Machine-learning estimates, not calculations

ML-predicted HSE06 run on rutile SnO2 [P42/mnm], B_Sn-N_O complex finished: binding energy (attraction positive) for B_Sn(0) + N_O(+4) → B_Sn–N_O(+4) = 3.87 eV
ML-predicted HSE06 run on 4H-SiC [P63mc], Al on Si's site next to Pt on C's site finished: energy released by the reaction Al_Si(0) + Pt_C(+3) → Al_Si–Pt_C(+3) = 2.24 eV
ML-predicted HSE06 run on zinc-blende BAs, Mg_B substitution beside a Hf_B substitution finished: binding energy of the 0 complex = 0.41 eV
ML-estimated HSE06 run on ZB GaAs, nearest-neighbour pair of Re on the Ga sublattice and Sn at a site normally held by Ga finished: binding energy in the neutral charge state = 0.42 eV
estimated HSE06 run on C [Fd-3m], interstitial C next to interstitial Co finished: neutral-state association energy = 3.86 eV
estimated HSE06 run on bixbyite In2O3, Cr at an interstitial site immediately neighbouring Mo substituting for In finished: reaction energy gain for Mo_In(+2) + Cr_i(+1) → Mo_In–Cr_i(+3) = -0.22 eV
ML-HSE06 run on α-quartz SiO2 [P3221], interstitial N atom and substitutional F on the O site on neighbouring sites finished: binding energy associated with F_O(+1) + N_i(0) → F_O–N_i(+1) = 1.12 eV
ML-estimated HSE06 run on orthorhombic Si2N2O, Lu_Si-V_O pair finished: binding energy (positive if they attract) (between neutral defects) = 2.55 eV